Estimates for ideal, clean interfaces

ML-r2SCAN+rVV10 predicts that orthorhombic SrRuO<sub>3</sub>(100)/cubic YB<sub>12</sub>(110) has a work of separation of 3.31 J/m². ML-r2SCAN+rVV10 predicts that cubic LaTe(100)/cubic TiRu(100) has a work of separation of 2.63 J/m². ML-r2SCAN+rVV10 gives the NiAl(110)/TiAl-ended Ti<sub>3</sub>AlC(111) (antiperovskite type) interface (remark: this method has passed no lab check, and failed one on pairs that react) a work of separation of 3.65 J/m². ML-r2SCAN+rVV10 gives cubic BaF<sub>2</sub>(111)/tetragonal BiOF(001) a work of separation of 0.56 J/m². ML-r2SCAN+rVV10 predicts that Pm-3m MgPd(100) on R-3m PtCoO2(11-20) has a work of separation of 2.86 J/m². ML-r2SCAN+rVV10 predicts that the Sc(0001)/LaPO<sub>4</sub>(001) (monazite type) interface (remark: this method failed a lab check: a work of adhesion's change between two substrates) has a work of separation of 1.46 J/m². ML-r2SCAN+rVV10 predicts that Fm-3m ErAs(100) on Cmcm Ta3N5(001) (remark: this method failed a lab check: work of separation) has a work of separation of 1.44 J/m². ML-r2SCAN+rVV10 gives cubic MgAg(100)/hexagonal LaBr<sub>3</sub>(11-20) (remark: this method failed a lab check: work of separation) a work of separation of 0.43 J/m². ML-r2SCAN+rVV10 predicts that trigonal La<sub>2</sub>O<sub>2</sub>S(01-11)/orthorhombic RuGa<sub>2</sub>(111) has a work of separation of 0.89 J/m². ML-r2SCAN+rVV10 gives rhombohedral KPrO<sub>2</sub>(10-14)/rock-salt TmN(100) a work of separation of 0.74 J/m². ML-r2SCAN+rVV10 predicts that tetragonal Ba<sub>2</sub>SnO<sub>4</sub>(001)/cubic Ba<sub>2</sub>MgWO<sub>6</sub>(100) has a work of separation of 2.55 J/m². ML-r2SCAN+rVV10 gives Fm-3m Pb(111) on F-43m CdTe(111)B (remark: this method failed a lab check: work of separation) a work of separation of 0.67 J/m². ML-r2SCAN+rVV10 predicts that cubic LaPd<sub>3</sub>(111)/orthorhombic LaYO<sub>3</sub>(110) (remark: this method failed a lab check: work of separation) has a work of separation of 1.72 J/m². ML-r2SCAN+rVV10 gives cubic GeTe(100)/cubic CaS(100) a work of separation of 0.61 J/m². ML-r2SCAN+rVV10 gives rhombohedral B<sub>13</sub>C<sub>2</sub>(01-15)/cubic TiIr<sub>3</sub>(111) a work of separation of 4.43 J/m². ML-r2SCAN+rVV10 gives Mo(110) on Ta-ended Ta2N(10−11) (ε-Fe2N structure) (remark: this method has passed no lab check, and failed one on pairs that react) a work of separation of 4.8 J/m². ML-r2SCAN+rVV10 gives Be(0001) on LiYF4(112) (scheelite structure) (remark: this method failed a lab check: a work of adhesion's change between two substrates) a work of separation of 0.61 J/m². ML-r2SCAN+rVV10 gives P-3m1 CaMg2As2(0001) on F-43m SiGe(110) a work of separation of 0.97 J/m². ML-r2SCAN+rVV10 predicts that Fm-3m AcH2(111) on P63/mmc LiO(10-10) (remark: this method failed a lab check: work of separation) has a work of separation of 1.29 J/m². ML-r2SCAN+rVV10 gives the Ce(001)/Nb<sub>2</sub>O<sub>5</sub>(111) (B-type pentoxide type) interface (remark: this method failed a lab check: a work of adhesion's change between two substrates) a work of separation of 2.64 J/m². ML-r2SCAN+rVV10 gives tetragonal MoSi<sub>2</sub>(001)/cubic SnF<sub>3</sub>(100) (remark: this method failed a lab check: work of separation) a work of separation of 1 J/m². ML-r2SCAN+rVV10 predicts that Pm-3m LaZn(110) on P4/mmm MnIr(101) has a work of separation of 3.01 J/m². ML-r2SCAN+rVV10 gives pyrite-type RuSe<sub>2</sub>(100)/cubic SrZrO<sub>3</sub>(100) a work of separation of 0.73 J/m². ML-r2SCAN+rVV10 gives hexagonal Ti<sub>5</sub>Si<sub>3</sub>(10-10)/hexagonal MnSb(10-10) a work of separation of 2.71 J/m².